# ML estimates for possibly hypothetical materials

crystal & space group & theory & G-modulus [GPa] \\
\hline
As1 K2 Rb1 & #225 & ML-r2SCAN+rVV10 & 10.6 \\
Mn1 Ni1 O6 Sb1 & #102 & ML-r2SCAN+U & 99 \\
Ag10 As1 Se1 & #194 & ML-r2SCAN meta-GGA & 20.8 \\
S5 Sm2 Zr1 & #62 & ML-r2SCAN+rVV10 & 49 \\
Cu6 Er2 Ga4 O15 & #84 & ML-r2SCAN+U & 70 \\
Na3 S1 Sb1 Te3 & #83 & ML-r2SCAN+rVV10 & 7.4 \\
Ag1 Au4 Ba2 Ge3 & #115 & ML-r2SCAN meta-GGA & 22.9 \\
Mo5 Nb1 V6 & #107 & ML-r2SCAN meta-GGA & 48.3 \\
C1 Ca1 Cr1 & #129 & ML-GGA-PBEsol & 38.6 \\
Ga1 Mo2 Pt1 & #221 & ML-r2SCAN meta-GGA & 90 \\
Ga1 O8 P2 Y1 & #119 & ML-r2SCAN+rVV10 & 73 \\
Ag2 La8 Sb1 & #12 & ML-r2SCAN meta-GGA & 13.9 \\